Ir2Fe2CoRhGa2 (space group P-4m2)
functional: ML-r2SCAN
remark: probably metallic, and in good metals electrons carry most of the heat
glass limit of κ_lat: 1.06 W/(m K)

Al(TiO3)F (space group P21/c)
functional: ML-r2SCAN
glass limit of κ_lat: 2.29 W/(m K)